Surrogate-model predictions for materials that may not exist:

Within ML-r²SCAN+rVV10, a film of Ta5Si3(110) [I4/mcm] on CuAl2(110) [I4/mcm] (remark: this method failed a lab check) is found to have a work of separation W_sep of 3.71 J m-2.

Within ML-r²SCAN+rVV10, a film of Li(100) [Im-3m] on NaInSe2(11-20) [R-3m], coincidence cell 2 (remark: this method failed a lab check) is found to have a work of separation W_sep of 1.53 J m-2.

P63/mmc LiO(11-20) on Pm-3m TaIr3(100), fit 2 was studied in ML-r²SCAN+rVV10 (remark: this method failed a lab check), where its work of separation W_sep equals 5.57 J m-2.

a film of Zr3GeO8(001) [I-42m] on Sr2Sn(100) [Pnma] was studied in ML-r²SCAN+rVV10 (remark: this method failed a lab check), where its work of separation W_sep equals 1.26 J m-2.

Within ML-r²SCAN+rVV10, a film of ZrS(001) [P4/nmm] on CdF2(111) [Fm-3m] (remark: this method failed a lab check) is found to have a work of separation W_sep of 0.98 J m-2.

Within ML-r²SCAN+rVV10, a film of NiAl(110) [Pm-3m] on InGaO3(10-12) [P63/mmc], coincidence cell 3 (remark: this method failed a lab check) is found to have a work of separation W_sep of 1.99 J m-2.

Within ML-r²SCAN+rVV10, a film of WP2(010) [Cmc21] on GeO2(10-11) [P3121] (remark: this method failed a lab check) is found to have a work of separation W_sep of 1.27 J m-2.

Within ML-r²SCAN+rVV10, I4/mmm La2O2Te(103) on R3m GeTe(11-20) (remark: this method failed a lab check) is found to have a work of separation W_sep of 0.63 J m-2.

Within ML-r²SCAN+rVV10, a film of ScSe(100) [Fm-3m] on Au(110) [Fm-3m] (remark: this method failed a lab check) is found to have a work of separation W_sep of 1.80 J m-2.

Within ML-r²SCAN+rVV10, a film of CdO(100) [Fm-3m] on LiCl(100) [Fm-3m] (remark: this method failed a lab check) is found to have a work of separation W_sep of 0.59 J m-2.

Within ML-r²SCAN+rVV10, a film of GeSe(100) [Pnma] on CdP2(110) [Pna21], coincidence cell 3 (remark: this method failed a lab check) is found to have a work of separation W_sep of 0.50 J m-2.

Within ML-r²SCAN+rVV10, a film of YSi2(10-10) [P6/mmm] on Rb2TeCl6(111) [Fm-3m] (remark: this method failed a lab check) is found to have a work of separation W_sep of 0.30 J m-2.

Within ML-r²SCAN+rVV10, a film of PrOCl(001) [P4/nmm] on ZrSiS(001) [P4/nmm] (remark: this method failed a lab check) is found to have a work of separation W_sep of 0.42 J m-2.

Within ML-r²SCAN+rVV10, Pm-3m AuZn(100) on F-43m BP(111)A, fit 3 (remark: this method failed a lab check) is found to have a work of separation W_sep of 2.57 J m-2.

a film of Mo(111) [Im-3m] on CuInS2(103) [I-42d] was studied in ML-r²SCAN+rVV10 (remark: this method failed a lab check), where its work of separation W_sep equals 3.08 J m-2.

Within ML-r²SCAN+rVV10, a film of Pd(100) [Fm-3m] on PdSb2(100) [Pa-3] (remark: this method failed a lab check) is found to have a work of separation W_sep of 2.90 J m-2.

Within ML-r²SCAN+rVV10, P21/m PbTi3O7(101) on P63/mmc Zr2N2S(0001) (remark: this method failed a lab check) is found to have a work of separation W_sep of 1.34 J m-2.

Within ML-r²SCAN+rVV10, Pnna SnWO4(110) on P-3m1 Sm2O2S(01-11) (remark: this method failed a lab check) is found to have a work of separation W_sep of 0.66 J m-2.

a film of YPd3(111) [Pm-3m] on Cd(0001) [P63/mmc] was studied in ML-r²SCAN+rVV10 (remark: this method failed a lab check), where its work of separation W_sep equals 2.13 J m-2.

a film of BaB2Se6(001) [Cmce] on HfSiO4(100) [I41/amd] was studied in ML-r²SCAN+rVV10 (remark: this method failed a lab check), where its work of separation W_sep equals 0.41 J m-2.

Within ML-r²SCAN+rVV10, a film of Pd2Si(0001) [P-62m] on SrY2O4(100) [Pnma] (remark: this method failed a lab check) is found to have a work of separation W_sep of 1.19 J m-2.

Within ML-r²SCAN+rVV10, a film of MgSe(100) [Fm-3m] on NaCl(100) [Fm-3m], coincidence cell 2 (remark: this method failed a lab check) is found to have a work of separation W_sep of 0.37 J m-2.

Within ML-r²SCAN+rVV10, a film of BAs(111)A [F-43m] on Ba2SnO4(001) [I4/mmm] (remark: this method failed a lab check) is found to have a work of separation W_sep of 1.40 J m-2.

Within ML-r²SCAN+rVV10, Fm-3m SrF2(110) on P63/mmc MoSe2(0001) (remark: this method failed a lab check) is found to have a work of separation W_sep of 0.28 J m-2.